Surrogate-model predictions

[estimated HSE06] m-zirconium(IV) oxide, (C_{Zr} + Cr_{i}) complex (remark: shallow levels aren't counted): (2+/3+) triple donor level above the valence band = 1.87 eV
[ML-HSE06] zinc-blende indium monophosphide in F-43m, no. 216, (Ga_{In} + Ni_{i}) complex (remark: shallow levels aren't counted): (0/+) donor level above the valence band = 0.4 eV
[surrogate HSE06] cubic magnesium monoxide (MgO) in Fm-3m, no. 225, (Cu_{Mg} + Cl_{i}) complex (remark: shallow levels aren't counted): (+/2+) double donor level above the valence band = 0.6 eV
[ML-predicted HSE06] monoclinic hafnium(IV) oxide in P2_1/c, no. 14, (P_{O} + Ta_{Hf}) complex (remark: shallow levels aren't counted): (0/2+) transition level above the valence band = 2.17 eV
[ML-estimated HSE06] alpha-Al2O3 in R-3c, B on Al's site next to La on Al's site (remark: shallow levels aren't counted): (0/+) donor level above the valence band = 1.28 eV
[surrogate HSE06] zinc-blende GaP in F-43m, interstitial Be next to interstitial F (remark: shallow levels aren't counted): (-/+) transition level above the valence band = 1.7 eV
[surrogate HSE06] monoclinic ordered Hf0.5Zr0.5O2 in Pc, no. 7, (S_{O} + V_{O}) complex, ordered alloy phase (remark: shallow levels aren't counted): (0/2+) transition level above the valence band = 4.18 eV
[ML-HSE06] cubic diamond (carbon), (F_{C} + Be_{i}) complex (remark: shallow levels aren't counted): (2-/-) double acceptor level above the valence band = 5.08 eV